A fitted model's guesses (not calculations).

We ran ML-r²SCAN+rVV10 on Ge2Se5 in I4/mcm and found that its shear modulus is 10.7 GPa.
We ran ML-DFT-r2SCAN on MgAg3B4 in Immm and found that its shear modulus is 59 GPa.
We ran ML-r²SCAN+rVV10 on KNaHfTeSe6 in P312 and found that its shear modulus is 12.1 GPa.
When Zn2Pd4Y3 in C2/m is calculated with ML-DFT-r2SCAN, the shear modulus is 24.4 GPa.